These calculated values have been blurred a little, so none is exact.

In the case of diffusion of interstitial fluorine in ordered zinc-blende SiGe (q=-1), the ΔE_m for 3D migration from approximate r2SCAN meta-GGA is about 0.30 eV.
The entry for diffusion of interstitial sulfur in diamond-cubic C (q=0) records the approximate r2SCAN meta-GGA ΔE_m for 3D migration as 4.0 eV.
The approximate r2SCAN meta-GGA result for the ΔE_m for 3D migration of diffusion of interstitial iron in rhombohedral LiTaO₃ (q=+3, unpaired electrons: 5) (remark: If the spin changes on the way, to 3 unpaired electrons, the barrier in r2SCAN could be as low as 2.51 eV) is about 2.57 eV.
With exchange and correlation described by approximate r2SCAN meta-GGA, the 2D migration barrier in the (0 0 1) plane for N migration by the interstitial mechanism in YOF (R-3m, rhombohedral, charge -3) (remark: In r2SCAN a form with the displaced host atom further from the guest, or the host further rearranged, lies up to 0.5 eV below the lowest compact form; In r2SCAN the search met a form with two or more host atoms on other elements' sites, 1.3 eV under the path's top) is about 2.02 eV.
In the approximate r2SCAN meta-GGA description of diffusion of interstitial chromium in β-Ga₂O₃ (q=+3, unpaired electrons: 3) (remark: In r2SCAN a form with the displaced host atom further from the guest, or the host further rearranged, lies up to 0.3 eV below the lowest compact form; By the program's test, r2SCAN's top is a crossing of two electronic states, and not a smooth saddle), the migration energy along [0 0 1] is 1.3 eV.
[approximate r2SCAN meta-GGA] The ΔE_m for 3D migration for diffusion of interstitial antimony in bixbyite Y₂O₃ (q=+5) (remark: r2SCAN's barrier changed by -0.42 eV from the smaller supercell to the larger, so it may not be converged in the cell's size; In r2SCAN a form with the displaced host atom further from the guest, or the host further rearranged, lies up to 0.3 eV below the lowest compact form) is about 1.98 eV.
Question: For Br migration by the interstitial mechanism in CdTe (F-43m, zinc-blende, charge +1), what is the ΔE_m for 3D migration in approximate r2SCAN meta-GGA? Answer: about 0.5 eV.
